Estimates from a network trained on simulations for real and hypothetical materials

With ML-r2SCAN+rVV10, we obtain for Sr2P7Cl [P21/m] (at 300 K) an isotopically pure lattice thermal conductivity of 0.85 W/m-K.
Calculations on Sr<sub>4</sub>Ca<sub>2</sub>Ru<sub>3</sub>Pt<sub>3</sub>O<sub>18</sub> [C2/m] (at 300 K) with ML-r2SCAN meta-GGA yield an isotopically pure lattice thermal conductivity of 6.9 W/m-K.